Machine-learning estimates, not calculations

compound  method  remark  work of separation [J/m²]
I4/mmm Pt2Si(101) on I4/mcm Ta2Si(211)  ML-predicted r2SCAN+rVV10  -  3.6
magnesium(0001) (P6_3/mmc) grown on lithium antimonide (111) (Fm-3m)  ML-predicted r2SCAN+rVV10  this method failed a lab check: work of separation  0.6